Surrogate-model predictions

| compound | space group | system | theory | remark | result |
|---|---|---|---|---|---|
| 3C-SiC | F-43m, cubic | Ge_{C}–Si_{i} | ML-predicted HSE | - | binding energy (positive if they attract) (between neutral defects) 0.18 eV |
| α-quartz GeO2 | P3121 | Mo on Ge's site next to Nb on Ge's site | ML-predicted HSE | - | binding energy (positive if they attract) (Mo_Ge(+1) + Nb_Ge(+1) → Mo_Ge–Nb_Ge(+2)) -0.33 eV |
| B1 MgO | - | In_{Mg}–C_{i} | ML-HSE | shallow levels aren't counted | transition level above valence band (+1/0) 4.04 eV |
| beta-Si3N4 | P63/m | P on Si's site next to Sn on Si's site | ML-estimated HSE | - | binding energy (positive if they attract) (Fermi level at the valence band's top) 0.14 eV |
| zinc-blende GaAs | F-43m | Ti on Ga's site next to interstitial C | ML-HSE | - | binding energy (positive if they attract) (Ti_Ga(0) + C_i(-1) → Ti_Ga–C_i(-1)) 0.76 eV |
| alpha-quartz SiO2 | P3221 | P on Si's site next to S on O's site | ML-predicted HSE | - | binding energy (positive if they attract) (Fermi level at the valence band's top) -1.33 eV |
| diamond cubic Si | Fd-3m, cubic | Be_{Si}–V_{Si} | ML-estimated HSE | shallow levels aren't counted | transition level above valence band (0/-1) 0.62 eV |
| h-BN | P63/mmc | C on N's site next to F on N's site | estimated HSE | shallow levels aren't counted | transition level above valence band (+1/0) 3.62 eV |
| wurtzite GaN | P63mc | Ca on Ga's site next to Sc on Ga's site | ML-HSE | - | binding energy (positive if they attract) (Ca_Ga(+1) + Sc_Ga(0) → Ca_Ga–Sc_Ga(+1)) 0.07 eV |
| wurtzite ZnO | P63mc, hexagonal | P_{O}–Ta_{Zn} | ML-HSE | shallow levels aren't counted | transition level above valence band (+2/+1) 2.27 eV |
| m-HfO2 | - | Ag_{Hf}–N_{i} | surrogate HSE | shallow levels aren't counted | transition level above valence band (+2/+1) 1.1 eV |
| wurtzite AlN | P63mc, hexagonal | C_{N}–Nb_{Al} | surrogate HSE | shallow levels aren't counted | transition level above valence band (+2/+1) 0.05 eV |
| wurtzite BeO | P63mc | Y on Be's site next to a vacancy of O | ML-predicted HSE | - | binding energy (positive if they attract) (Y_Be(+1) + v_O(+2) → Y_Be–v_O(+3)) 0.3 eV |
| zinc-blende SiGe | - | Be_{Ge}–H_{Ge}, chemically ordered alloy | ML-HSE | - | binding energy (positive if they attract) (between neutral defects) 0.05 eV |
| sinoite (Si2N2O) | - | P_{Si}–Sn_{Si} | ML-predicted HSE | - | binding energy (positive if they attract) (Fermi level at the conduction band's bottom) -1.42 eV |
| hexagonal La2O3 | P-3m1, trigonal | migration of the Si_{O}–V_{O} pair, q=+2 | ML-estimated r²SCAN | - | migration barrier 1.62 eV |
| zinc-blende AlAs | F-43m, cubic | migration of the Ca_{Al}–V_{Al} pair, q=-4 | surrogate r²SCAN | - | migration barrier 2.14 eV |
| α-Al2O3 | R-3c | interstitial Co next to interstitial Mn | ML-HSE | - | binding energy (positive if they attract) (Co_i(+3) + Mn_i(+3) → Co_i–Mn_i(+6)) -2.27 eV |
| ceria (CeO2) | - | B_{Ce}–I_{O} | surrogate HSE | - | binding energy (positive if they attract) (B_Ce(+1) + I_O(+3) → B_Ce–I_O(+4)) 3.13 eV |
| beta-Ga2O3 | C2/m | Se on O's site next to Si on Ga's site | surrogate HSE | shallow levels aren't counted | transition level below conduction band (+5/+3) 3.68 eV |
| ordered crystalline InGaZnO4 | P2/m, monoclinic | migration of the niobium interstitial, q=+5 | surrogate HSE | - | migration barrier 1.7 eV |
| ZrSiO4 | I41/amd | Cd on Si's site next to N on O's site | estimated HSE | shallow levels aren't counted | transition level above valence band (0/-1) 2.37 eV |
| diamond-cubic Ge | Fd-3m | Au on Ge's site next to Be on Ge's site | ML-HSE | - | binding energy (positive if they attract) (Au_Ge(0) + Be_Ge(-2) + 2 h⁺ → Au_Ge–Be_Ge(0)) 0.67 eV |
| zinc-blende InP | F-43m | As on In's site next to a vacancy of P | estimated HSE | - | binding energy (positive if they attract) (As_In(+1) + v_P(+1) → As_In–v_P(+2)) 0.69 eV |